# Output of a DFT surrogate for known or invented materials (not first-principles results)

ML-DFT (r2SCAN) run on Pd₂Au₂Zn₅ [P1̄] finished: intraband plasma frequency = 6.56 eV
ML-DFT (r2SCAN) run on NbAl₂₁In₁₅Sn [R3̄m] finished: intraband plasma frequency = 4.87 eV
ML-DFT (r2SCAN) run on CaIrNiSn [C2/m] finished: intraband plasma frequency = 3.75 eV
ML-DFT (r2SCAN) run on La₃Ca₂Si₄ [C2/m] finished: intraband plasma frequency = 1.72 eV
ML-DFT (r2SCAN) run on Ba₂GeZn₃Sn₄ [P4̄m2] finished: intraband plasma frequency = 4.83 eV
ML-DFT (r2SCAN) run on Ti4Ga3Bi6Rh2 [I4/mmm] finished: intraband plasma frequency = 3.16 eV
ML-DFT (r2SCAN) run on La₉Nd₆Si₁₀O₅ [C2/c] finished: intraband plasma frequency = 1.25 eV
ML-DFT (r2SCAN) run on TiCuZnGa [Pmmm] finished: intraband plasma frequency = 4.48 eV
ML-DFT (r2SCAN) run on La2Rh2Si2C [C2/m] finished: intraband plasma frequency = 3.03 eV
ML-r²SCAN+rVV10 run on Zr₅Sb₂O₄ [R3̄m] finished: intraband plasma frequency = 2.30 eV
ML-DFT (r2SCAN) run on ZrRhNbIn [I4̄m2] finished: intraband plasma frequency = 2.27 eV
ML-DFT (r2SCAN) run on Cu₇Te₃S [R3] finished: intraband plasma frequency = 2.53 eV
ML-DFT (r2SCAN) run on Ce₂Rh₃Sn₅ [Cmc2₁] finished: Drude plasma frequency calculated with r2SCAN = 2.11 eV
ML-r²SCAN+rVV10 run on BaSrZnGa [R3m] finished: intraband plasma frequency = 2.60 eV
ML-DFT (r2SCAN) run on Sr2GaSiTe2Pd7Pt2 [P3m1] finished: intraband plasma frequency = 3.67 eV
ML-DFT (r2SCAN) run on Ba₂Pd₃Sn₆ [P6̄2m] finished: intraband plasma frequency = 3.26 eV
ML-DFT (r2SCAN) run on SrNiGe [P-6m2] finished: intraband plasma frequency = 4.82 eV
ML-DFT (r2SCAN) run on ScRuIrSn [F4̄3m] finished: intraband plasma frequency = 1.16 eV
ML-DFT (r2SCAN) run on InAgSb [P63mc] finished: intraband plasma frequency = 5.34 eV
ML-DFT (r2SCAN) run on Al₆Co₃Rh₃W₄ [Cc] finished: intraband plasma frequency = 1.85 eV
ML-DFT (r2SCAN) run on Fe2Co5Si [Pbam] finished: intraband plasma frequency = 4.39 eV
ML-DFT (r2SCAN) run on LiCaNi2Ge2 [P-3m1] finished: intraband plasma frequency = 5.04 eV
ML-DFT (r2SCAN) run on Ti₁₂Zn₂SnSbN₆ [P4̄2m] finished: intraband plasma frequency = 2.49 eV
ML-DFT (r2SCAN) run on K2Ni2US4 [C2/m] finished: intraband plasma frequency = 1.11 eV
ML-DFT (r2SCAN) run on Sr₂LaCu₂Si₂S [R3̄m] finished: intraband plasma frequency = 2.85 eV
ML-DFT (r2SCAN) run on Sc₃CoGa₁₁ [P4/mmm] finished: intraband plasma frequency = 4.66 eV
ML-DFT (r2SCAN) run on V₃Ge [I4̄2m] finished: intraband plasma frequency = 1.49 eV
ML-DFT (r2SCAN) run on Hf₃Pd₇B₂ [R3̄m] finished: Drude plasma frequency calculated with r2SCAN = 3.11 eV
ML-DFT (r2SCAN) run on Ti₃Zn₂Co₃Pd₆Ru [Pmn2₁] finished: intraband plasma frequency = 2.53 eV
ML-DFT (r2SCAN) run on LaZnGa₂Cl [R3̄m] finished: intraband plasma frequency = 2.11 eV
ML-r²SCAN+rVV10 run on Ni2RhIr2 [C2/m] finished: intraband plasma frequency = 4.65 eV
ML-DFT (r2SCAN) run on Ni₃Cu₃Al₂ [Pmmm] finished: intraband plasma frequency = 4.60 eV